Ti4SnAs3 [P-6m2] was studied in ML-r2SCAN, where its estimated band gap equals 0.0 eV. Within ML-HSE06, Co on Ge's site in Ca3Ge4 [P63/m] (remark: further charges may be stable) is found to have a transition level above valence band (+1/0) of 0.1 eV. Within ML-r2SCAN+rVV10 with HSE06 band edges, P42/ncm AuBr(001) on Pm-3m Ca3BiN(110) is found to have a valence offset (film less substrate) of -1.9 eV. amorphous gallium scandium oxide (Sc/(Ga+Sc) = 0.1) was studied in ML-r2SCAN (remark: a learned potential made the glass), where its formation energy equals -2.4 eV/atom. Zn2Sc2O5 [P21/c] was studied in ML-r2SCAN (remark: without LO-TO splitting), where its highest zone-center phonon equals 686 cm⁻¹. the (102) Hg3CaSe4 surface [I-42m] was studied in ML-r2SCAN, where its surface energy equals 0.2 J/m². A neutral In vacancy in In4Ni5Al10 [I4/m] (In-rich) was studied in ML-r2SCAN, where its formation energy equals 0.6 eV. Within ML-r2SCAN with hybrid band edges, an a-Sr0.8Ta0.2O1.11Ge0.12 gate dielectric on indium phosphide (remark: a learned potential made the glass; this method failed a lab check) is found to have an electron barrier of 2.0 eV. the junction between strontium stannate and Pb0.5Sr0.5ZrO3, pseudomorphic on SrTiO3(001) was studied in an ML model of a dielectric-dependent hybrid + spin-orbit coupling (remark: this method failed a lab check), where its electron barrier from the first layer into the second equals 1.1 eV. Within ML-r2SCAN+rVV10, bilayer SnGeSe3 (remark: this method failed a lab check) is found to have a work of separation of 0.29 J/m². Within ML-r2SCAN+rVV10, 1L-arsenene in contact with niobium nitride (100) is found to have a unrelaxed work of separation of 1.4 J/m². Within ML-r2SCAN, CrMn2Fe [Fm-3m] is found to have a plasma frequency of 3.7 eV. Within ML-r2SCAN, TaTi3NbAs3 [P63/mcm] is found to have a plasma frequency of 3.0 eV. the Tc impurity in Mo at T = 850 K was studied in ML-r2SCAN, where its free energy of segregation to grain boundaries equals -0.3 eV. copper tantalum sulfide (110) with a titanium diboride (10-11) overlayer, coincidence cell 2 was studied in ML-r2SCAN+rVV10 with HSE06 band edges (remark: this method failed a lab check), where its electron barrier equals 1.3 eV. Within ML-PBEsol, LaMo2B6 [Immm] is found to have a phonon-limited resistivity at 300 K of 19 μΩ cm.